Learned estimates of DFT results for real and hypothetical materials:

We ran ML-r2SCAN with HSE06 band edges on C on As's site in SrAgAsO4 (Cmcm) (remark: further charges may be stable) and found that its charge-state transition level (0/-) referenced to the VBM is 1.39 eV.

We ran ML-r2SCAN with HSE06 band edges on a V$_{\mathrm{Se}}$ center in orthorhombic N$_2$SeTh$_2$ (Immm, #71) (remark: further charges may be stable) and found that its charge-state transition level (+/0) referenced to the VBM is 2.08 eV.

When a neutral V$_{\mathrm{Ge}}$ center in hexagonal magnesium nickel indium germanide (Mg$_3$NiIn$_3$Ge$_2$) (P$\bar{6}$2m, #189) (Ge-rich conditions) is calculated with ML-r2SCAN meta-GGA, the defect formation enthalpy ΔH$_f$ is 0.81 eV.

We ran ML-r2SCAN meta-GGA on hexagonal AuCoN$_2$P$_4$ (P$\bar{6}$m2, #187) and found that its formation energy is -0.19 eV/atom.